ML-r²SCAN+rVV10 predicts that triclinic AcHf2SbPb3S10 (space group P1) has a hole effective mass of 1.17 m_0.